Estimates, from a fitted model

# ML-estimated bulk modulus [GPa]; ML-estimated thermal conductivity k [W/mK]; ML-estimated Young's modulus [GPa]; ML-estimated volume per atom [Å³]; ML-estimated melting point [kelvins]
Ti3Si0.2Ge0.8C2 | 182, 34, 318, 12.21, 2467
EuGaCo4 | 120, 12, 124, 14.54, 1392
Sr2Ca4TbMo2N9 | 85, 2.6, 118, 16.16, 1771
V5N6 | 265, 15, 400, 9.11, 2182
Be3Cd9HgTe13 | 45.7, 1.2, 46.2, 30.4, 1189
IrSO5 | 59, 6.1, 89, 12.38, 882
Zn(BrO3)2 (#19) | 20.3, 1.7, 37.3, 14.79, 527
SrFeCl2.2343O0.7447 | 42.0, 1.2, 49.2, 21.1, 1059
Mn-Os compound Mn4Os | 163, 13, 233, 12.85, 1677
Dy-V compound DyV2 | 83, 8, 58, 19.04, 1480
Ti-Zr compound Ti0.94Zr0.06 (#194) | 103, 16, 112, 17.93, 1751
K2IrO3 | 58, 2.6, 65, 16.15, 1196
Be0.16Zn0.84Te (F-43m) | 53, 5.1, 65, 27.2, 1395
V-Co-Rh compound VCo4Rh3 | 217, 38, 279, 12.36, 1613
zirconium vanadium gallium oxide ZrV2Ga4O13 | 108, 2.9, 125, 12.70, 1517
Al2GeO5 | 155, 8, 240, 10.66, 1983
lithium lanthanum aluminum hydride Li3LaAl4H18 | 30.0, 3.2, 57, 10.08, 707
Co-Ni compound Co0.2Ni0.8 | 189, 120, 229, 10.92, 1659
lanthanum aluminum germanide LaAl4Ge12 | 73, 17, 94, 19.91, 940
AlAsRh | 141, 7.6, 146, 15.69, 1514
sodium tin selenide Na2SnSe2 | 24.3, 0.9, 34.6, 26.7, 910
Fe2Cr3N0.8Ge0.2 | 205, 5.2, 258, 11.02, 1555
Cd2GeRh2Au2 | 142, 25, 125, 16.63, 1150
cesium gadolinium tungsten oxide CsGdW2O8 | 88, 2.5, 88, 14.64, 1521
lanthanum mercury sulfide La2HgS4 | 64, 1.0, 67, 24.6, 1610
niobium tin sulfide Nb6SnS8 | 105, 2.6, 137, 18.48, 1773
Sr0.3Ca0.7MnGe2O6 (#15) | 101, 3.0, 115, 12.67, 1470
Mg0.08Zn0.74Ga2Fe0.18S0.06O3.94 | 189, 5.9, 193, 10.79, 1855
Ti3AlGeN | 171, 10, 262, 13.69, 2020
LiAs2Ru2 | 110, 11, 130, 15.41, 1445
Ce-Rh compound CeRh6 | 197, 32, 227, 16.10, 1992
P6In2Zn (#189) | 64, 3.4, 91, 20.6, 1113